Surrogate-model predictions

{"formula": "wurtzite AlN", "sg": "P63mc", "case": "Cl interstitial next to a N_i interstitial", "xc": "ML-estimated HSE06", "neutral binding energy [eV]": 2.56}
{"formula": "wurtzite GaN", "case": "Be atom at an interstitial site beside Ta at a Ga site", "xc": "estimated HSE06", "binding energy (positive if they attract) (Ta_Ga(+2) + Be_i(+2) → Ta_Ga–Be_i(+4)) [eV]": -1.7}
{"formula": "rutile GeO2", "case": "one Cl atom in place of a host O atom as a nearest neighbour of Ge at a site normally held by O", "xc": "ML-estimated HSE06", "binding energy (positive if they attract) (Cl_O(+1) + Ge_O(+2) → Cl_O–Ge_O(+3)) [eV]": -0.18}
{"formula": "Ge-I", "case": "nearest-neighbour pair of Pd at a site normally held by Ge and substitutional Zn on the Ge site", "xc": "ML-predicted HSE06", "complex binding energy, Pd_Ge(0) + Zn_Ge(-2) → Pd_Ge–Zn_Ge(-2) [eV]": 0.41}
{"formula": "baddeleyite-type HfO2", "case": "single O vacancy as a nearest neighbour of an extra Ni atom between lattice sites", "xc": "ML-HSE06", "defect-pair binding energy for v_O(-1) + Ni_i(0) → v_O–Ni_i(-1) [eV]": 1.43}
{"formula": "Hf0.5Zr0.5O2 in hafnia's polar orthorhombic form, with Hf and Zr in alternate (001) planes", "case": "substitutional Ti on the Zr site as a nearest neighbour of one B atom in place of a host Zr atom", "xc": "ML-HSE06", "energy released by the reaction B_Zr(+2) + Ti_Zr(+1) → B_Zr–Ti_Zr(+3) [eV]": 0.33}
{"formula": "tetragonal SnO", "case": "K-on-Sn substitution with the Li_Sn substitutional defect as its nearest neighbour", "xc": "estimated HSE06", "binding energy (positive if they attract) (K_Sn(-1) + Li_Sn(-1) + h⁺ → K_Sn–Li_Sn(-1)) [eV]": 0.33}
{"formula": "anatase TiO2", "sg": "I41/amd", "case": "single C interstitial in the first coordination shell of Mg on the Ti sublattice", "xc": "ML-estimated HSE06", "energy gain upon Mg_Ti(-2) + C_i(+1) → Mg_Ti–C_i(-1) [eV]": 0.6}
{"formula": "rutile SnO2", "case": "Mg-on-Sn substitution in the first coordination shell of Mg substituting for Sn", "xc": "estimated HSE06", "binding energy of the +1 complex [eV]": 1.41}
{"formula": "bixbyite In2O3", "case": "nearest-neighbour configuration of one F atom in an interstitial position and an extra In atom between lattice sites", "xc": "ML-predicted HSE06", "binding energy (positive if they attract) (F_i(-1) + In_i(+3) → F_i–In_i(+2)) [eV]": 1.51}
{"formula": "BN", "sg": "F-43m", "case": "Co at an interstitial site as a nearest neighbour of substitutional C on the N site", "xc": "surrogate HSE06", "association energy for C_N(-1) + Co_i(0) → C_N–Co_i(-1) [eV]": 0.6}
{"formula": "3C-SiC", "case": "Be_Si-Sn_C complex", "xc": "surrogate HSE06", "pair binding energy at total charge 0 [eV]": 3.09}
{"formula": "cubic ZnS", "case": "Na at a site normally held by Zn with the C-on-S substitution as its nearest neighbour", "xc": "ML-predicted HSE06", "binding energy (Fermi level at the valence band's top) [eV]": 1.74}
{"formula": "zinc-blende BAs", "case": "K-on-B substitution immediately neighbouring substitutional Si on the As site", "xc": "surrogate HSE06", "binding energy associated with K_B(0) + Si_As(-1) → K_B–Si_As(-1) [eV]": 0.57}
{"formula": "alpha-Al2O3", "case": "vacancy of O next to interstitial Mn", "xc": "estimated HSE06", "binding energy at E_F = the valence band's top [eV]": -2.27}
{"formula": "hafnon, HfSiO4", "case": "first-neighbour pair formed by the Hf vacancy and an empty Hf lattice site", "xc": "surrogate HSE06", "binding energy (positive if they attract) (Fermi level at the valence band's top) [eV]": -1.54}